Predictions of a model fitted to DFT for possibly hypothetical materials

formula & space group & theory & result \\
\hline
KLuPdO$_3$ & C2/m & ML-hybrid DFT (HSE06) & D$_{calc}$ 7.07 g/cc \\
BiTa$_2$Cu$_2$ & P4/mbm & ML-DFT (r2SCAN) & imaginary part of the dielectric constant at a wavelength of 633 nm 24.9 \\